Surrogate-model predictions

film of cubic Ca(100) on tetragonal NbRu(111) by estimated r2SCAN+rVV10 => ideal work of separation 2.94 J/m^2
P63/mmc Ru(10-10) on Pm-3m MgAg(100) by estimated r2SCAN+rVV10 => ideal work of separation 3.07 J/m^2
Pm-3m LaZn(100) on P21/m ZrS3(001) by estimated r2SCAN+rVV10 (remark: this method failed a lab check: work of separation) => ideal work of separation 2.42 J/m^2
film of hexagonal Ti₂AlC(0001) on rhombohedral NaHoS₂(101̄4) by estimated r2SCAN+rVV10 (remark: this method failed a lab check: work of separation) => ideal work of separation 1.86 J/m^2
film of rhombohedral Ni₃S₂(101̄1) on tetragonal YSi₂(001) by estimated r2SCAN+rVV10 => ideal work of separation 2.23 J/m^2
P-6m2 MoC(10-10) on P4132 Ta3Al2C(110) by estimated r2SCAN+rVV10 => ideal work of separation 4.41 J/m^2
film of cubic YbIn(100) on W(111) [Im3̄m] by estimated r2SCAN+rVV10 => ideal work of separation 3.44 J/m^2
film of cubic Mo(110) on tetragonal Hf₃Ge(110) by estimated r2SCAN+rVV10 => ideal work of separation 4.77 J/m^2
La(001)/BaO-ended BaZrO₃(001) stack by estimated r2SCAN+rVV10 (remark: this method failed a lab check: a work of adhesion's change between two substrates) => ideal work of separation 1.09 J/m^2
film of tetragonal NbGa₃(101) on monoclinic ZrO₂(111̄) by estimated r2SCAN+rVV10 (remark: this method failed a lab check: work of separation) => ideal work of separation 1 J/m^2
film of cubic HfIr₃(100) on tetragonal MgAs₄(101) by estimated r2SCAN+rVV10 (remark: this method failed a lab check: work of separation) => ideal work of separation 3.18 J/m^2
Fm-3m PbTe(111) on Cmcm BaZnOS(011) by estimated r2SCAN+rVV10 => ideal work of separation 0.51 J/m^2
film of cubic Cu(111) on hexagonal Hf₂S(0001) by estimated r2SCAN+rVV10 => ideal work of separation 3.94 J/m^2
NiAl(110)/Re-ended ReB₂(0001) stack by estimated r2SCAN+rVV10 (remark: this method has passed no lab check, and failed one on pairs that react) => ideal work of separation 4.49 J/m^2
film of hexagonal Y₅Ge₃(101̄0) on cubic YSb(100) by estimated r2SCAN+rVV10 => ideal work of separation 1.55 J/m^2
film of orthorhombic NiB(010) on cubic Li(111) by estimated r2SCAN+rVV10 => ideal work of separation 2.31 J/m^2